crystal; symmetry; theory; modulus of rigidity (G) [GPa]
Y4TaNb3O16; R3, No. 146; ML-r2SCAN meta-GGA; 66
ScZr2InN; P4/mmm, No. 123; ML-DFT (PBEsol); 65
Mn2La7Sn3; I4/mmm, No. 139; ML-r2SCAN meta-GGA; 25.1
Pd2ZnAl6; C2/m, No. 12; ML-r2SCAN meta-GGA; 54